A fitted model's guesses (not first-principles results):

monoclinic Sb₂P₃Te₉ in P2₁/c / ML-r2SCAN+rVV10 / K_0: 20 GPa
orthorhombic Al₄BaO₇ in Pnma / ML-r2SCAN / K_0: 64 GPa
cubic Al₁₀Sr₉Ba₆O₃₀ in Pa3̄ / ML-r2SCAN+rVV10 / K_0: 98 GPa
orthorhombic Ga₂MgGeP₄ in F222 / ML-r2SCAN / K_0: 78 GPa